Surrogate-model predictions

- alpha-Al2O3 (space group R-3c), P on Al's site next to a vacancy of O: ML-hybrid DFT (HSE06) binding energy (positive if they attract) (P_Al(0) + v_O(0) → P_Al–v_O(0)) 1.51 eV
- beta-gallium oxide, Re_Ga-Fe_Ga pair: ML-estimated hybrid DFT (HSE06) binding energy (positive if they attract) (Fe_Ga(0) + Re_Ga(+2) → Fe_Ga–Re_Ga(+2)) 0.02 eV
- zincblende Si0.5Ge0.5 (space group F-43m, no. 216), Li_i-V_Ge pair, compositionally ordered alloy: ML-predicted hybrid DFT (HSE06) binding energy (positive if they attract) (Fermi level at the conduction band's bottom) 1.8 eV
- wurtzite beryllium oxide (space group P63mc, no. 186), K_Be-C_Be pair: surrogate hybrid DFT (HSE06) binding energy (positive if they attract) (Fermi level at the valence band's top) -0.02 eV
- magnesium oxide (space group Fm-3m, no. 225), N_i-C_Mg pair: estimated hybrid DFT (HSE06) binding energy (positive if they attract) (Fermi level at the conduction band's bottom) 1.9 eV
- carbon (space group Fd-3m, no. 227), Al_C-Ag_C pair: surrogate hybrid DFT (HSE06) binding energy (positive if they attract) (Ag_C(+1) + Al_C(+1) → Ag_C–Al_C(+2)) 5.03 eV
- ZrSiO4 (space group I41/amd), As on Zr's site next to Sr on Si's site: ML-predicted hybrid DFT (HSE06) binding energy (positive if they attract) (As_Zr(+1) + Sr_Si(+2) → As_Zr–Sr_Si(+3)) 0.52 eV
- rhombohedral LaAlO3 (space group R-3c), As on Al's site next to Ge on Al's site: ML-hybrid DFT (HSE06) binding energy (positive if they attract) (As_Al(+2) + Ge_Al(+1) → As_Al–Ge_Al(+3)) -0.21 eV
- wurtzite aluminum nitride (space group P63mc, no. 186), Fe_Al-As_Al pair: surrogate hybrid DFT (HSE06) binding energy (positive if they attract) (As_Al(+2) + Fe_Al(0) → As_Al–Fe_Al(+2)) 0.02 eV
- 2H-MoS2 (space group P63/mmc), Ga on Mo's site next to Ti on Mo's site: estimated hybrid DFT (HSE06) binding energy (positive if they attract) (Fermi level at the valence band's top) 0.27 eV
- 4H-silicon carbide (space group P63mc, no. 186), N_Si-Mo_Si pair: estimated hybrid DFT (HSE06) binding energy (positive if they attract) (between neutral defects) 0.77 eV
- β-silicon nitride, Ta_Si-C_Si pair: estimated hybrid DFT (HSE06) binding energy (positive if they attract) (between neutral defects) 1.39 eV